Estimates, from a fitted model

# ML-estimated fundamental gap [electron volts]; ML-estimated Young's modulus [GPa]; ML-estimated formation enthalpy [eV/atom]
Ca2Ba2P2O: 1.44, 81, -1.82
CsLaSe2: 3.20, 48.0, -2.03
Y2Ga0.3036In0.0264SbS5: 1.77, 69, -1.57
TiGe2O4 (space group P42/mbc): 1.79, 82, -2.14
CaTiS3 (space group Pnma): 0.83, 88, -1.81
BiCu2KO3: 1.98, 48.6, -1.12
Cd2AgIn0.9Ga0.1Se4: 1.21, 41.1, -0.58
SnAg2CdSe4: 1.05, 36.2, -0.38